Estimates for ideal, clean interfaces

compound  functional  remark  work of separation [J/m^2]
orthorhombic W2C(101)/half-Heusler DyNiSb(110) interface  ML-r2SCAN+rVV10  this method failed a lab check: work of separation  3.12
cubic NbO(100)/AlB2-type YSi2(10-11) interface  ML-r2SCAN+rVV10  -  2.39
body-centered tetragonal In(110)/tetragonal CsN3(101) interface  ML-r2SCAN+rVV10  this method failed a lab check: work of separation  0.31
A15 Nb3Au(110)/L12 ThRh3(110) interface  ML-r2SCAN+rVV10  -  5.56
Mn5Si3-type Y5Si3(0001)/rhombohedral KTbS2(0001) interface  ML-r2SCAN+rVV10  this method failed a lab check: work of separation  0.92
Pm-3m BaNbO3(100) on F-43m BeTe(110)  ML-r2SCAN+rVV10  this method failed a lab check: work of separation  0.77
cubic LaPb3(100)/cubic Fe4N(100) interface  ML-r2SCAN+rVV10  -  2.38
P63/mmc MgMoN2(0001) on Pnma LaInO3(110)  ML-r2SCAN+rVV10  -  2.89
Pt(001) on CdF2(110) (fluorite structure)  ML-r2SCAN+rVV10  this method failed a lab check: a work of adhesion's change between two substrates  1.07
hexagonal SrPd5(10-10)/fcc Au(110) interface  ML-r2SCAN+rVV10  -  2.77
I-42m Ag2BaGeS4(100) on P63/mmc YSF(0001)  ML-r2SCAN+rVV10  -  0.58
Fm-3m TaN(100) on P4/mmm NbIr(101)  ML-r2SCAN+rVV10  -  3.43